Surrogate-model predictions

formula  system  functional  fixed-charge binding energy for Te_O(0) + W_Hf(-1) → Te_O–W_Hf(-1) [eV]
polar orthorhombic HfO2  Te_O substitution next to W on the Hf site  estimated HSE06  1.19